A fitted model's guesses for known or invented materials (not calculations):

Task: estimate the ML-PBEsol+SOC result for NaPb3 (#194).
Answer: resistivity at 300 K 43.1 μΩ cm